1. Ca4PbTe5 (space group #87), temperature: 300: ML-r2SCAN+rVV10 κL (avg., isotopically pure, 300 K, r2SCAN-BTE) 3.9 W/(m·K)
2. LiTl2O2(AsO4) (space group #2), temperature: 300: ML-r2SCAN κL (avg., isotopically pure, 300 K, r2SCAN-BTE) 1.84 W/(m·K)
3. As2Te3 (space group #164), at a temperature of 300 K: ML-r2SCAN+rVV10 lattice thermal conductivity without isotope scattering 1.50 W/(m·K)
4. Ca2VO4Cl (space group #57), at a temperature of 300 K: ML-r2SCAN+U lattice thermal conductivity without isotope scattering 2.10 W/(m·K)